Estimated by a model fitted to DFT

When Pt2Ge3 (100) on PtCoO2 (01-12) is calculated with ML-predicted r2SCAN+rVV10, the work of separation is 2.21 J/m².
We ran ML-predicted r2SCAN+rVV10 on PrCd (110) on Ho2O3 (110) (remark: this method failed a lab check: work of separation) and found that its work of separation is 1.97 J/m².
We ran ML-predicted r2SCAN+rVV10 on WC (11-20) on V6C5 (0001) and found that its work of separation is 5.27 J/m².
When Ta2N (0001) on CoPt (001) is calculated with ML-predicted r2SCAN+rVV10, the work of separation is 6.46 J/m².
When Nb(110) on Y2Si2O7(111) (thortveitite structure) is calculated with ML-predicted r2SCAN+rVV10 (remark: this method failed a lab check: a work of adhesion's change between two substrates), the work of separation is 1.46 J/m².
When Pt (111) deposited on MgWO4 (−111) (wolframite type) is calculated with ML-predicted r2SCAN+rVV10 (remark: this method failed a lab check: a work of adhesion's change between two substrates), the work of separation is 0.9 J/m².
We ran ML-predicted r2SCAN+rVV10 on Th (111) on Ni3P (110) and found that its work of separation is 3.28 J/m².
When RbTmS2 (10-14) on Ca2AsI (0001) is calculated with ML-predicted r2SCAN+rVV10, the work of separation is 0.26 J/m².